{"formula": "C10H15NO2", "sg": "P63/mmc", "xc": "ML-DFT (r2SCAN)", "ε_s": 3.62}
{"formula": "InAlAs2 channel with an a-Y0.9Nb0.1O1.6 dielectric", "xc": "ML-r2SCAN with hybrid band edges", "remark": "a learned potential made the glass; this method failed a lab check", "conduction band offset (Y0.9Nb0.1O1.6 minus InAlAs2) [eV]": 1.58}
{"formula": "KAsN2", "sg": "I-42d", "case": "temperature: 300", "xc": "ML-DFT (r2SCAN)", "κ_L (avg., isotopically pure, 300 K, r2SCAN-BTE) [W/m-K]": 7.6}
{"formula": "a-Si19.5Ti16.6O47.3N16.6", "xc": "ML-DFT (r2SCAN)", "remark": "a learned potential made the glass", "estimated E_g (with band tails) [eV]": 2.03}
{"formula": "orthorhombic Hf3CBi2", "sg": "Immm", "case": "(010) surface plane", "xc": "ML-RPBE", "RPBE adsorption energy of N [eV]": -0.64}
{"formula": "IrTe2–1L α-In2Se3 (tetrahedral In down) interface", "xc": "ML-r2SCAN+rVV10", "work of adhesion W_adh for rigid separation [J m⁻²]": 0.28}
{"formula": "Ba3P2O8 (0001) [R-3m] with a Na2Te (110) [Fm-3m] overlayer", "xc": "ML-r2SCAN+rVV10", "remark": "this method failed a lab check", "work of separation [J m⁻²]": 0.46}
{"formula": "orthorhombic calcium silicon nitride", "sg": "Cmce", "case": "V_{Si}", "xc": "ML-hybrid DFT (HSE06)", "remark": "further charges may be stable", "(+/0) donor level above the valence band [eV]": 1.56}
{"formula": "CuAl2AsS2", "sg": "I-4m2", "case": "Cu vacancy", "xc": "ML-DD-RSH-CAM", "remark": "further charges may be stable", "acceptor ionization energy (0/−) [eV]": 0.25}
{"formula": "monoclinic Ca2VGaO6", "sg": "P21/c", "xc": "ML-DFT (r2SCAN)", "m_e* [m_e]": 2.40}
{"formula": "triclinic Ag3Bi(PO4)2", "sg": "P-1", "xc": "ML-hybrid DFT (HSE06)", "ε_∞": 3.69}
{"formula": "CaB2O4 (001) [Pbcn] with a FeSn (10-10) [P6/mmm] overlayer", "xc": "ML-r2SCAN+rVV10", "remark": "this method failed a lab check", "work of separation [J m⁻²]": 0.49}
{"formula": "amorphous Al51As35Sc14 oxynitride with 23% N", "xc": "an ML model of a learned potential", "density (d) [g/cm^3]": 3.62}
{"formula": "Pb5O4", "sg": "F-43m", "xc": "ML-r2SCAN+rVV10", "shear modulus μ [GPa]": 8.1}
{"formula": "tetragonal ordered Ba0.2Sr0.8O", "sg": "I4/m", "xc": "ML-DFT (r2SCAN)", "estimated energy band gap [eV]": 3.34}
{"formula": "Co (0001)/corundum-type In2O3 (0001)", "xc": "ML-r2SCAN+rVV10 with HSE06 band edges", "n-type Schottky barrier height [eV]": -0.25}
{"formula": "Ba2PoO4", "sg": "I4/mmm", "xc": "ML-QSGW", "estimated energy band gap [eV]": 1.97}
{"formula": "trigonal K3Ta2Ni3BSe11", "sg": "P321", "case": "V_{Se}", "xc": "ML-r2SCAN with HSE06 band edges", "remark": "further charges may be stable", "(+/0) donor level above the valence band [eV]": 0.97}
{"formula": "LaSbO4", "sg": "I41/a", "case": "interstitial Sb", "xc": "ML-DD-RSH-CAM", "remark": "further charges may be stable", "(+/0) donor level above the valence band [eV]": 5.22}
{"formula": "K2Mn4TeBr8", "sg": "I4/m", "xc": "ML-HSEsol", "remark": "without LO-TO splitting", "highest optical phonon frequency at Γ [cm-1]": 214}
{"formula": "P42/ncm AuBr(001) on P63mc InN(10-10)", "xc": "ML-r2SCAN+rVV10 with HSE06 band edges", "ΔE_v (AuBr relative to InN) [eV]": -0.03}
{"formula": "Ni2Sn", "sg": "P31m", "xc": "ML-DFT (r2SCAN)", "estimated energy band gap [eV]": 0.00}
{"formula": "cubic Cu3NbTe4", "sg": "P-43m", "case": "V_{Nb}", "xc": "ML-hybrid DFT (HSE06)", "remark": "further charges may be stable", "(+/0) donor level above the valence band [eV]": 0.21}
{"formula": "monoclinic Mn3Te4", "sg": "C2/m", "case": "(110) surface plane", "xc": "ML-r2SCAN+rVV10", "vacuum work function [eV]": 5.10}